Estimated by a model fitted to DFT

[surrogate r²SCAN+rVV10] WN(10-10) [P-6m2]/SnTe(100) [Fm-3m] (remark: this method failed a lab check: work of separation): work of separation = 0.5 J/m²
[surrogate r²SCAN+rVV10] MnGa(001) [P4/mmm]/LiTl(110) [Pm-3m]: work of separation = 2.1 J/m²
[surrogate r²SCAN+rVV10] NbN(100) [Fm-3m]/Ca₄As₂O(001) [I4/mmm] (remark: this method failed a lab check: work of separation): work of separation = 1.1 J/m²
[surrogate r²SCAN+rVV10] Fddd TiSi2(001) on P6/mmm HfB2(10-11): work of separation = 3.3 J/m²
[surrogate r²SCAN+rVV10] IrO₂(101) with a K(110) overlayer (remark: this method has passed no lab check, and failed one on pairs that react): work of separation = 1.5 J/m²
[surrogate r²SCAN+rVV10] LiYF₄(101) with a W(110) overlayer (remark: this method failed a lab check: a work of adhesion's change between two substrates): work of separation = 0.6 J/m²
[surrogate r²SCAN+rVV10] Im-3m Li(111) on Pm-3m YB6(111): work of separation = 1.4 J/m²
[surrogate r²SCAN+rVV10] CrO₂(101) [P4₂/mnm]/TiH₂(101) [I4/mmm]: work of separation = 2.7 J/m²
[surrogate r²SCAN+rVV10] CdZnTe₂(100) [P-4m2] [zincblende (110)]/CuInS₂(110) [I-42d]: work of separation = 0.4 J/m²
[surrogate r²SCAN+rVV10] NbPd₃(112) [I4/mmm]/Ti₅Te₄(100) [I4/m]: work of separation = 1.5 J/m²
[surrogate r²SCAN+rVV10] Li-terminated LiAlO₂(101) with a Tl(0001) overlayer (remark: this method failed a lab check: a work of adhesion's change between two substrates): work of separation = 0.4 J/m²
[surrogate r²SCAN+rVV10] C2/m TaSb2(20-1) on Fm-3m ZrN(100): work of separation = 1.6 J/m²
[surrogate r²SCAN+rVV10] SiC₂N₄(110) [Pn-3m]/AgInSe₂(101) [I-42d]: work of separation = 0.4 J/m²
[surrogate r²SCAN+rVV10] V₂AlC(0001) [P6₃/mmc]/Li(100) [Im-3m]: work of separation = 2.1 J/m²
[surrogate r²SCAN+rVV10] Ru₂Si(010) [Pnma]/TiB₂(0001) [P6/mmm]: work of separation = 6 J/m²
[surrogate r²SCAN+rVV10] Mo(110) [Im-3m]/CrO₂(101) [P4₂/mnm]: work of separation = 3.7 J/m²
[surrogate r²SCAN+rVV10] P21/m HfS3(001) on Fd-3m Ca2Ta2O7(110): work of separation = 0.3 J/m²
[surrogate r²SCAN+rVV10] MoO₂(101) [P4₂/mnm]/Sn(100) [I4₁/amd]: work of separation = 1.1 J/m²
[surrogate r²SCAN+rVV10] BaTiO₃(100) [Amm2]/ZnAl₂O₄(100) [Fd-3m]: work of separation = 2.4 J/m²
[surrogate r²SCAN+rVV10] Ti₂GaN(0001) [P6₃/mmc]/Rh(100) [Fm-3m]: work of separation = 6.5 J/m²
[surrogate r²SCAN+rVV10] Ta₃N₅(001) [Cmcm]/Au₂O₃(010) [Fdd2]: work of separation = 3.4 J/m²
[surrogate r²SCAN+rVV10] I41/a HfGeO4(001) on P-3m1 La2O3(0001): work of separation = 1.9 J/m²
[surrogate r²SCAN+rVV10] Fm-3m Au(100) on R32 Ni3S2(10-11): work of separation = 1.6 J/m²
[surrogate r²SCAN+rVV10] Ru(0001) [P6₃/mmc]/Co₂MnSn(110) [Fm-3m]: work of separation = 4.5 J/m²